Compound	Space group	Theory	Heat of formation [eV atom⁻¹]
Pt<sub>6</sub>Ag<sub>2</sub>Al<sub>8</sub>Y<sub>3</sub>La	P-4m2	ML-r2SCAN	-1.01